Approximate values: calculated results with some random noise added.

The approximate hybrid DFT (HSE06) number for the pair binding energy (positive if bound) for neutral pair from neutral constituents of a germanium–phosphorus defect pair (Ge_Si–P_Si) in 4H-silicon carbide (P63mc, no. 186) is about -0.04 eV.
The entry for an oxygen–oxygen defect pair (O_i–O_i) in silicon records the approximate hybrid DFT (HSE06) pair binding energy (positive if bound) for neutral pair from neutral constituents as 0.6 eV.
At the approximate hybrid DFT (HSE06) level, the pair binding energy (positive if bound) for neutral pair from neutral constituents for a carbon–fluorine defect pair (C_O–F_O) in α-alumina (R-3c, no. 167) is 5.09 eV.
In the case of a carbon divacancy (V_C–V_C) in 3C-silicon carbide (F-43m, no. 216), the pair binding energy (positive if bound) for neutral pair from neutral constituents from approximate hybrid DFT (HSE06) is about 1.42 eV.
